Properties predicted by machine learning for possibly hypothetical materials:

| crystal | symmetry | method | bulk resistivity at room temperature [μΩ-cm] |
|---|---|---|---|
| SrYPt2 | P4/mmm | ML-r2SCAN meta-GGA | 9.6 |
| Ni₃CoTe₈ | P2/m | ML-r2SCAN meta-GGA | 29.2 |
| La₂Rh₂Ga | Cmce | ML-r2SCAN meta-GGA | 169 |
| Ho3ThSc12Fe2 | R-3m | ML-r2SCAN meta-GGA | 170 |